Approximate values from a learned model for materials that may not exist (not calculations):

When GeO (space group P4/m, #83) is calculated with ML-r2SCAN+rVV10, the in-plane electron effective mass m*ab is 0.7 m0. We ran ML-r²SCAN on Bi4Si2O7Se3 (space group I4_1/amd, #141) and found that its in-plane electron effective mass m*ab is 0.3 m0. When CsAsS3 (space group P3) is calculated with ML-r2SCAN+rVV10, the in-plane electron effective mass m*ab is 1.2 m0. When ZrTi7V16O56 (space group R-3, #148) is calculated with ML-r²SCAN, the in-plane electron effective mass m*ab is 2.0 m0. We ran ML-r2SCAN+rVV10 on matlockite-type BaHBr and found that its in-plane electron effective mass m*ab is 0.4 m0. We ran ML-r²SCAN on Na3ScGe2O7 (space group P6_3/mmc, #194) and found that its in-plane electron effective mass m*ab is 0.5 m0. We ran ML-r2SCAN+U+rVV10 on Rb2MnCl4F2 (space group I4/mmm) and found that its in-plane electron effective mass m*ab is 3 m0. When LiGeYCl6 (space group P-31c) is calculated with ML-r2SCAN+rVV10, the in-plane electron effective mass m*ab is 1.7 m0. When Rb3Ag2ScMo4O16 (space group I-42d) is calculated with ML-r²SCAN, the in-plane electron effective mass m*ab is 3 m0. When PrCrMoO6 (space group P-31c, #163) is calculated with ML-r2SCAN+U, the in-plane electron effective mass m*ab is 2.0 m0. When K3MoH8 (space group I-42m, #121) is calculated with ML-r²SCAN, the in-plane electron effective mass m*ab is 4 m0. We ran ML-r2SCAN+rVV10 on CsInN2F2 (space group P4/mmm, #123) and found that its in-plane electron effective mass m*ab is 0.6 m0. When K3AsF6 (space group R3, #146) is calculated with ML-r²SCAN, the in-plane electron effective mass m*ab is 2.5 m0. We ran ML-r²SCAN on Cs2ReF6 (space group P-3m1, #164) and found that its in-plane electron effective mass m*ab is 36 m0. When Rb4Ru2OF10 (space group I4/mmm, #139) is calculated with ML-r2SCAN+rVV10, the in-plane electron effective mass m*ab is 33 m0. When Rb2K2CdAs2 (space group R-3m, #166) is calculated with ML-r2SCAN+rVV10, the in-plane electron effective mass m*ab is 0.28 m0. When SrBa4(PO4)3F (space group P6_3, #173) is calculated with ML-r²SCAN, the in-plane electron effective mass m*ab is 0.7 m0. When MgAs2TeO8 (space group R32) is calculated with ML-r²SCAN, the in-plane electron effective mass m*ab is 1.1 m0. We ran ML-r2SCAN+rVV10 on AgCd2GaTe4 (space group I-42m, #121) and found that its in-plane electron effective mass m*ab is 0.10 m0. We ran ML-r²SCAN on Na5Sm4Ge4O16F (space group I-4, #82) and found that its in-plane electron effective mass m*ab is 0.5 m0. When Tl3CaGe2Cl9 (space group P-3m1, #164) is calculated with ML-r2SCAN+rVV10, the in-plane electron effective mass m*ab is 0.5 m0. We ran ML-r²SCAN on Ra2CdCu2HgO6 (space group P4/mmm, #123) and found that its in-plane electron effective mass m*ab is 0.5 m0. We ran ML-r2SCAN+rVV10 on ZrHSeBr (space group R3m, #160) and found that its in-plane electron effective mass m*ab is 1.3 m0. When Rb3Tl3PtO8 (space group R-3m) is calculated with ML-r²SCAN, the in-plane electron effective mass m*ab is 0.4 m0. We ran ML-r2SCAN+rVV10 on Rb2NaLi3Zn3Br12 (space group P-3m1, #164) and found that its in-plane electron effective mass m*ab is 0.4 m0. When FrLi3H4 (space group I4/mmm) is calculated with ML-r2SCAN+rVV10, the in-plane electron effective mass m*ab is 0.5 m0. We ran ML-r²SCAN on CaBi2O6 (space group P-31m) and found that its in-plane electron effective mass m*ab is 0.4 m0. We ran ML-r²SCAN on CuZn2GaSe4 (space group I-42m, #121) and found that its in-plane electron effective mass m*ab is 0.12 m0. We ran ML-r²SCAN on Li3CrH6 (space group R-3, #148) and found that its in-plane electron effective mass m*ab is 1.2 m0. When Pt2SCl2 (space group I4_1/amd, #141) is calculated with ML-r²SCAN, the in-plane electron effective mass m*ab is 1.2 m0. We ran ML-r²SCAN on Cs3Na5Ti4Se3O18 (space group R3m, #160) and found that its in-plane electron effective mass m*ab is 3 m0. We ran ML-r²SCAN on Sr3(BO3)P (space group P6_3/mmc, #194) and found that its in-plane electron effective mass m*ab is 0.5 m0.